Surrogate-model predictions

crystal & functional & remark & work of separation [J/m²] \\
\hline
Pm-3m PdCu3(100) on top of Pm-3n Nb3Ge(100) & ML-predicted r2SCAN+rVV10 & - & 3.91 \\
Im-3m Na(100) on top of C2/m BaBiO3(010) & ML-predicted r2SCAN+rVV10 & this method failed a lab check: work of separation & 1.72 \\
P-62m TaN(10-11) on top of P-31m BaSb2O6(10-12) & ML-predicted r2SCAN+rVV10 & this method failed a lab check: work of separation & 2.84 \\
P4/mmm FeNi(100) on top of I4/mmm TiAl3(001) & ML-predicted r2SCAN+rVV10 & - & 3.97 \\
Pm-3n V3Ge(100) on top of I4/mcm W5Si3(100) & ML-predicted r2SCAN+rVV10 & - & 3.54 \\
P4/mbm Nb3B2(110) on top of Pm-3m SrHg(110) & ML-predicted r2SCAN+rVV10 & - & 2.25 \\
P6/mmm YGa2(10-11) on top of Pm-3m SrHg(110) & ML-predicted r2SCAN+rVV10 & - & 1.62 \\
Pm-3m RuAl(100) on top of Pm-3m LaPd3(100) & ML-predicted r2SCAN+rVV10 & - & 4.7 \\
P-62m Pd2Si(0001) on top of P6_3/mmc Ti2AlC(0001) & ML-predicted r2SCAN+rVV10 & - & 4.24 \\
Pnma Cr3C2(001) on top of P-4m2 AlGaAs2(001) [zincblende (100)] & ML-predicted r2SCAN+rVV10 & this method failed a lab check: work of separation & 2.38 \\
Fd-3m LaNi2(100) on top of Fm-3m Yb(100) & ML-predicted r2SCAN+rVV10 & - & 2.18 \\
Pn-3m Cu2O(110) on Pm-3m RbGeI3(110) & ML-predicted r2SCAN+rVV10 & - & 0.67 \\
Pmmn RuB2(001) on top of P-42_1m AgYTe2(101) & ML-predicted r2SCAN+rVV10 & this method failed a lab check: work of separation & 1.82 \\
Pa-3 PtP2(100) on top of P-4m2 AlInAs2(001) [zincblende (100)] & ML-predicted r2SCAN+rVV10 & - & 1.4 \\
P6/mmm MgB2(0001) on top of Fddd TiGe2(111) & ML-predicted r2SCAN+rVV10 & - & 2.97 \\
I4/mmm Y2BiO2(101) on top of P-3m1 La2O3(0001) & ML-predicted r2SCAN+rVV10 & this method failed a lab check: work of separation & 1.25 \\